CaMgBe3Hg3Te8 (P-4m2) was studied in ML-r2SCAN+rVV10 (remark: without LO-TO splitting), where its maximum zone-center phonon frequency (no LO-TO splitting) equals 462 1/cm. a 4H-SiC channel with a Si0.6Hf0.4O1.22N0.52 dielectric was studied in ML-r2SCAN with hybrid band edges (remark: a learned potential made the glass; this method failed a lab check), where its conduction-band offset ΔEc (Si0.6Hf0.4O1.22N0.52 relative to 4H-SiC) equals 1.44 eV. Within ML-DD-RSH-CAM, Zn on Be's site in LiBeN (P21/c) (remark: further charges may be stable) is found to have a (+1/0) thermodynamic transition level above the valence band edge of 1.01 eV. The (023) surface of triclinic Ta13Ru2 (P-1, No. 2) was studied in ML-DFT (r2SCAN), where its surface energy σ equals 2.74 J/m^2. Within ML-DFT (r2SCAN), orthorhombic FeIr5 (Amm2, No. 38) is found to have an unscreened plasma frequency of 4.44 eV. Within ML-DFT (r2SCAN), the (10-1) surface of TlGdBeF6 (P21/m) is found to have an E_vac − E_VBM of 7.62 eV. Er2Al4Fe3C3 (P63/mmc) was studied in ML-DFT (r2SCAN), where its shear elastic modulus equals 96 GPa. orthorhombic Tb2PtCu (Pmc21, No. 26) was studied in ML-DFT (r2SCAN), where its ħω_p (r²SCAN) equals 3.38 eV. Within ML-DFT (PBEsol), CoCu6SnGe2 (P21/m) is found to have a bulk modulus of 138 GPa. Within an ML model of a dielectric-dependent hybrid + spin-orbit coupling, the PbHfO3/KTa0.75Nb0.25O3 heterojunction on a (001) LaAl0.5Sc0.5O3 substrate (remark: this method failed a lab check) is found to have an Ev(PbHfO3) - Ev(KTa0.75Nb0.25O3) of 1.03 eV. monolayer BiOI on Td-WTe2 was studied in ML-r2SCAN+rVV10 with HSE06 band edges (remark: this method failed a lab check), where its Schottky barrier Φn equals -0.10 eV. the interface between YPd3 and Si(001), with H segregation was studied in ML-DFT (r2SCAN), where its γ_int equals 0.03 J/m^2. glassy AlSiMgOx (Al:Si:Mg = 48:46:6) was studied in an ML model of a learned potential, where its density ρ equals 2.52 g/cc. Within ML-r2SCAN+U, CeSc3UP6O25 (P-1) is found to have a mh* of 8.8 mₑ. Within ML-DFT (r2SCAN), melt-quenched amorphous Ni–Sc–Mo (62 at.% Ni, 23 at.% Sc and 15 at.% Mo) (remark: a learned potential made the glass) is found to have a density ρ of 7.42 g/cc. the Al2O3/crystalline IrCd interface was studied in ML-DFT (r2SCAN) (remark: a learned potential made the glass), where its work of separation with slabs frozen at the interface geometry equals 1.28 J/m^2. orthorhombic Sc2HfCu3 (Cmmm, No. 65) was studied in ML-DFT (r2SCAN), where its ΔEf equals -0.21 eV/atom. Within ML-DFT (r2SCAN), amorphous Si60B40 oxynitride with 18% N (remark: a learned potential made the glass) is found to have a DC dielectric constant of 4.14. Within ML-DFT (r2SCAN), cubic Si3N4 (Fd-3m, No. 227) is found to have a r2SCAN high-frequency relative permittivity of 4.95. Within ML-r2SCAN+rVV10, orthorhombic C2H6Cd3Cl6P2O2 (Pnnm, No. 58) is found to have an electron effective mass of 0.79 mₑ. glassy SnGeGaOx (Sn:Ge:Ga = 66:24:10) was studied in ML-DFT (r2SCAN) (remark: a learned potential made the glass), where its DC dielectric constant equals 13.1. orthorhombic Ca4CuAuN2 (Amm2, No. 38) was studied in ML-DFT (r2SCAN), where its estimated VBM–CBM gap equals 0.00 eV. the GaAsSb (Sb fraction 0.5625)/GaAsSb (Sb fraction 0.6875) heterojunction on a (001) InAs0.5P0.5 substrate was studied in ML-HSE06 + spin-orbit coupling (remark: this method failed a lab check), where its Ev(GaAs0.4375Sb0.5625) - Ev(GaAs0.3125Sb0.6875) equals -0.05 eV. The (110) surface of tetragonal Nb4P3N (I-42m, No. 121) was studied in ML-DFT (r2SCAN), where its work function φ equals 4.19 eV.